Formula & Symmetry & System & Method & Remark & Result \\
\hline
BaCaYInTe$_4$ & P2/m & palladium dopant on a barium site (PdBa) & ML-r2SCAN with HSE06 band edges & further charges may be stable & transition level above valence band (0/-1) 0.01 eV \\
ordered ZrTe$_{0.5}$Se$_{0.5}$(001) & P4mm & - & ML-r2SCAN meta-GGA & - & adsorption energy of OH by r2SCAN -0.39 eV \\